Neural-network predictions.

[ML-r²SCAN with HSE06 band edges] NbRh₃/ZnO(0001̄) metal-semiconductor junction (remark: this method failed a lab check): electron barrier = 0.11 eV
[ML-r²SCAN with HSE06 band edges] Ca₅Ge₃/SiGe(110) metal-semiconductor junction (remark: this method failed a lab check): electron barrier = 0.75 eV
[ML-r²SCAN with HSE06 band edges] Ta₂Co/BAs(001) metal-semiconductor junction (remark: this method failed a lab check): electron barrier = 1.21 eV
[ML-r²SCAN with HSE06 band edges] NbCr₂/InP(100) metal-semiconductor junction (remark: this method failed a lab check): electron barrier = 0.36 eV
[ML-r²SCAN with HSE06 band edges] ScSi/ZnO(0001) metal-semiconductor junction (remark: this method failed a lab check): electron barrier = -0.59 eV
[ML-r²SCAN with HSE06 band edges] BeCu on SiGe(001) (remark: this method failed a lab check): electron barrier = 0.69 eV
[ML-r²SCAN with HSE06 band edges] Mo/4H-SiC(0001) metal-semiconductor junction (remark: this method failed a lab check): electron barrier = 1.14 eV
[ML-r²SCAN with HSE06 band edges] K/InAlP₂(001) metal-semiconductor junction (remark: this method failed a lab check): electron barrier = 1.19 eV
[ML-r²SCAN with HSE06 band edges] La3Sn7 on 4H-SiC(000-1) (remark: this method failed a lab check): electron barrier = 2.44 eV
[ML-r²SCAN with HSE06 band edges] Au₂Ga/AlGaN₂(0001̄) metal-semiconductor junction (remark: this method failed a lab check): electron barrier = 2.25 eV
[ML-r²SCAN with HSE06 band edges] NbCr₂/AlGaN₂(0001) metal-semiconductor junction (remark: this method failed a lab check): electron barrier = 1.30 eV
[ML-r²SCAN with HSE06 band edges] HfGa₃/CdSe(101̄0) metal-semiconductor junction (remark: this method failed a lab check): electron barrier = -0.20 eV
[ML-r²SCAN with HSE06 band edges] HfNi₂Si₂/InP(100) metal-semiconductor junction (remark: this method failed a lab check): electron barrier = 0.42 eV
[ML-r²SCAN with HSE06 band edges] ReSi/β-Ga₂O₃(100) metal-semiconductor junction (remark: this method failed a lab check): electron barrier = 0.31 eV
[ML-r²SCAN with HSE06 band edges] TiPdGe/In₂AsP(001) metal-semiconductor junction (remark: this method failed a lab check): electron barrier = -0.06 eV
[ML-r²SCAN with HSE06 band edges] Nb₃In/4H-SiC(0001̄) metal-semiconductor junction (remark: this method failed a lab check): electron barrier = 1.76 eV